# Estimates from a network trained on simulations for possibly hypothetical materials (not simulated directly)

When an O monovacancy in SiB4O8 (#9) is calculated with ML-DD-RSH-CAM (remark: further charges may be stable), the transition level above valence band (+1/0) is 5.2 eV.
We ran ML-r2SCAN meta-GGA on AgGa3Al4 (#18) and found that its plasma frequency is 7.4 eV.
When CrTi2O5 (#2) is calculated with ML-r2SCAN+U, the electron effective mass is 3 electron masses.
We ran ML-r2SCAN+rVV10 on Zr (0001)/FeSi-type RhSi (001) (remark: this method failed a lab check) and found that its work of separation is 4.1 J/m².
We ran ML-r2SCAN with HSE06's shift on a-S-Sb-Ti-Te (15 at.% Sb, 7 at.% Ti and 7 at.% Te, balance S) (remark: a learned potential made the glass; this method failed a lab check) and found that its estimated Tauc gap is 1.4 eV.
When Pd (100)/1L MoTe2 is calculated with ML-r2SCAN+rVV10 with HSE06 band edges (remark: this method failed a lab check), the electron barrier is 0.9 eV.
We ran ML-r2SCAN with HSE06's shift on a-Nb0.75Sr0.25Ox (remark: a learned potential made the glass; this method failed a lab check) and found that its estimated Tauc gap is 4.4 eV.
When Fm-3m Ag(100) on Pnma SrCaSi(001) is calculated with ML-r2SCAN+rVV10 with HSE06 band edges (remark: this method failed a lab check), the electron barrier is 0.5 eV.